LaTl<sub>3</sub> in Pm-3m by ML-DFT (r2SCAN) => interband part of Im ε(ω) at a photon energy of 1 eV 42.3